{"formula": "I4mm BaSrTi2O6(110) [perovskite (100)] on P-3m1 CaSr2As2(0001)", "xc": "ML-r2SCAN+rVV10", "interface dipole Δ [eV]": 1.17}
{"formula": "Zn3P2(100)/As2Se3(010) stack", "xc": "ML-r2SCAN+rVV10", "interface dipole Δ [eV]": 0.33}